A fitted model's guesses.

ML-r2SCAN predicts that monoclinic La₂Zn₂GaSn in Cm has a compression modulus of 64 GPa.
ML-r2SCAN gives monoclinic Ca₃AlGaPd₂ in Cm a compression modulus of 50.6 GPa.
ML-r²SCAN+U predicts that monoclinic V₃NiOsSCl₇F₆ in C2/c has a compression modulus of 25.8 GPa.
ML-r2SCAN predicts that Ba4PbBi2SbO12 in R-3 has a compression modulus of 123 GPa.